crystal, symmetry, system, theory, remark, result
orthorhombic K₂As₃, No. 69, at T = 300 K, ML-DFT (r2SCAN), -, lattice contribution to thermal conductivity in the isotopically pure limit 0.7 W m-1 K-1
orthorhombic perovskite-structured LaGaO₃(120) covered by W(110), -, -, ML-r2SCAN+rVV10 with HSE06 band edges, -, φ_Bn 2.0 eV
1L HfS₂ contacted by Cu(111), -, -, ML-r2SCAN+rVV10 with HSE06 band edges, this method failed a lab check, φ_Bn 0.3 eV
Na(110) on NaTaO3(010) (orthorhombic perovskite structure), -, -, ML-r2SCAN+rVV10 with HSE06 band edges, -, φ_Bn -0.1 eV
1L MoSSe (S side down) contacted by HfSiS, -, -, ML-r2SCAN+rVV10 with HSE06 band edges, this method failed a lab check, φ_Bn 0.5 eV
LuMg2AlAg, P63mc, "Ag migration by the vacancy mechanism, path: the easiest", ML-r2SCAN on a learned potential's paths, -, diffusion energy barrier 1.5 eV
a-Zr₀.₆₃Hf₀.₂₇Sc₀.₁O₁.₉₅, -, -, ML-r2SCAN+rVV10, a learned potential made the glass, Young's modulus E 142 GPa
tetragonal Al₁₄SnGe₇Se₈, No. 122, -, ML-DFT (PBEsol), -, estimated band-gap energy 0.7 eV
monoclinic Ba₇Ca₂Mg₉Ag₄Sn₈, No. 8, -, ML-DFT (r2SCAN), -, estimated band-gap energy 0.0 eV
rhombohedral Cu₂TeSe, No. 160, -, ML-DFT (r2SCAN), -, plasma frequency 5.0 eV
Sc2TaFe, Imm2, -, ML-DFT (r2SCAN), -, plasma frequency 3.2 eV
a-Ga₀.₆₆Si₀.₂₂B₀.₁₂O₁.₆₁, -, -, ML-r2SCAN+rVV10, a learned potential made the glass, volumetric mass density 4.0 g cm⁻³
cubic CsMnN₂, No. 227, (311) face, ML-DFT (r2SCAN), -, E_ad of O using r²SCAN -0.3 eV
1L MoS₂ with an amorphous Ge₀.₇Zr₀.₃O₂ overlayer, -, -, ML-r2SCAN with hybrid band edges, a learned potential made the glass; this method failed a lab check, electron tunneling barrier 1.2 eV
ZrCr₂/Ga₂AsSb(001), -, -, ML-DFT (r2SCAN), -, areal energy density of the interface 0.0 J m-2
orthorhombic RbPtPaS₃, No. 63, -, ML-DD-RSH-CAM with spin-orbit coupling, -, estimated band-gap energy 1.8 eV
VFe on InAlAs2(001), -, -, ML-r2SCAN with HSE06 band edges, this method failed a lab check, φ_Bn 0.5 eV
normal spinel magnesium indium sulfide, -, chlorine-for-sulfur substitution, ML-hybrid DFT (HSE06), further charges may be stable, ε(0/+1) − E_v 2.7 eV
cubic BaMgCoZn, No. 216, -, ML-DFT (r2SCAN), -, shear modulus 16 GPa
monoclinic SrMnSi₂O₆, No. 14, (010) face, ML-DFT (r2SCAN), -, ionization potential 5.0 eV
monoclinic Cs₂Pb₂Te₂Se, No. 11, -, ML-hybrid DFT (HSE06), -, shear modulus 8 GPa
La7Ru3, Pnma, -, ML-DFT (r2SCAN), -, bulk modulus B_0 43 GPa
Pd₃Sn/ZnTe(110), -, -, ML-r2SCAN with HSE06 band edges, this method failed a lab check, φ_Bn 1.2 eV
monoclinic NiTi(PO₄)₂, No. 12, -, ML-hybrid DFT (HSE06), -, high-frequency dielectric constant 3.5